# Output of a DFT surrogate (not simulated directly)

HfZn$_2$ on AlGaAs$_2$(110) by ML-DFT (r2SCAN) -> γ$_{int}$ 0.58 J m⁻²
TiGa3 on AlGaAs2(001) by ML-DFT (r2SCAN) -> γ$_{int}$ 0.97 J m⁻²
Ti3Rh5 on ZnS(001) by ML-DFT (r2SCAN) -> γ$_{int}$ 0.88 J m⁻²
ZrNi$_2$Ga on AlP(001) by ML-DFT (r2SCAN) -> γ$_{int}$ 0.37 J m⁻²
V3Rh on Si(001), with segregated Al by ML-DFT (r2SCAN) -> γ$_{int}$ 0.49 J m⁻²
LaZn$_4$ on diamond(100) by ML-DFT (r2SCAN) -> γ$_{int}$ 3.77 J m⁻²
MoNi$_3$ on AlN(0001) by ML-DFT (r2SCAN) -> γ$_{int}$ 2.60 J m⁻²
YAg on GaAs(100) by ML-DFT (r2SCAN) -> γ$_{int}$ -1.43 J m⁻²
Ti$_3$Cu$_4$ on GaN(10$\bar{1}$0) by ML-DFT (r2SCAN) -> γ$_{int}$ -0.32 J m⁻²
ScNi$_2$ on GaN(000$\bar{1}$) by ML-DFT (r2SCAN) -> γ$_{int}$ 0.57 J m⁻²
PtGe on Ga$_2$AsSb(110) by ML-DFT (r2SCAN) -> γ$_{int}$ 0.43 J m⁻²
YNi on AlGaSb$_2$(001) by ML-DFT (r2SCAN) -> γ$_{int}$ -0.75 J m⁻²
PtSi on Ge(111) by ML-DFT (r2SCAN) -> γ$_{int}$ 0.57 J m⁻²
Nb$_4$N$_5$ on 6H-SiC(0001) by ML-DFT (r2SCAN) -> γ$_{int}$ 0.71 J m⁻²
VSi$_2$ on β-Ga$_2$O$_3$(100) by ML-DFT (r2SCAN) -> γ$_{int}$ 0.93 J m⁻²
Ni$_2$B on AlAs(110) by ML-DFT (r2SCAN) -> γ$_{int}$ 1.28 J m⁻²
Ta$_2$Ni on Ge(100) by ML-DFT (r2SCAN) -> γ$_{int}$ 0.69 J m⁻²
Ni$_3$B on O-terminated diamond(100) by ML-DFT (r2SCAN) -> γ$_{int}$ -0.82 J m⁻²
Zr$_6$FeAl$_2$ on Ga$_2$AsP(110) by ML-DFT (r2SCAN) -> γ$_{int}$ -0.52 J m⁻²
ZrRuSi on 3C-SiC(110) by ML-DFT (r2SCAN) -> γ$_{int}$ 2.28 J m⁻²
ZrIr$_2$ on H-terminated diamond(111) by ML-DFT (r2SCAN) -> γ$_{int}$ 1.14 J m⁻²
PtGa$_2$ on β-Ga$_2$O$_3$($\bar{2}$01) by ML-DFT (r2SCAN) -> γ$_{int}$ 1.20 J m⁻²
PdSn4 on ZnTe(110) by ML-DFT (r2SCAN) -> γ$_{int}$ 0.58 J m⁻²
Pt2Ge on Cd2SeTe(001) by ML-DFT (r2SCAN) -> γ$_{int}$ 0.70 J m⁻²
LaRu$_2$ on InAs(110) by ML-DFT (r2SCAN) -> γ$_{int}$ -1.33 J m⁻²
Y on O-terminated diamond(110) by ML-DFT (r2SCAN) -> γ$_{int}$ -5.14 J m⁻²
Hf3Si2 on β-Ga2O3(100) by ML-DFT (r2SCAN) -> γ$_{int}$ -2.25 J m⁻²
NbPtSi on AlP(110) by ML-DFT (r2SCAN) -> γ$_{int}$ 1.28 J m⁻²
W$_5$Si$_3$ on Si(111), with interfacial Zn by ML-DFT (r2SCAN) -> γ$_{int}$ 1.36 J m⁻²
Sm on InAlAs$_2$(001) by ML-DFT (r2SCAN) -> γ$_{int}$ -3.10 J m⁻²
Cr$_3$Si on c-BN(110) by ML-DFT (r2SCAN) -> γ$_{int}$ 4.29 J m⁻²
TaSi$_2$ on Ga$_2$AsSb(110) by ML-DFT (r2SCAN) -> γ$_{int}$ 1.48 J m⁻²